Surrogate-model predictions

formula  symmetry  system  theory  remark  result
polar orthorhombic HfO2  -  substitutional Fe on the Hf sublattice next to Li substituting for Hf  ML-HSE06  shallow levels aren't counted  ε(+2/+1) above the valence band maximum 0.46 eV
beta-Si3N4  P63/m  nearest-neighbour pair of substitutional Ti on the Si site and a single Zn atom replacing Si  estimated HSE06  -  binding energy of the -3 complex -1.07 eV
HfZrO4  -  interstitial Mn in the +3 charge state, ordered ferroelectric  ML-estimated HSE06  -  diffusion barrier 2.17 eV
ZnTe  F-43m  Nb migration by the vacancy mechanism, zinc-blende, on Zn's site, paired with a vacancy of Zn, charge +1  surrogate r2SCAN  -  long-range migration barrier 1.57 eV